Estimates from a network trained on simulations for possibly hypothetical materials (not first-principles results).

Formula	Symmetry	Method	Net magnetic moment [μB per atom]
monoclinic Pd3W4Zn9	P21/c	ML-DFT-r2SCAN	0.000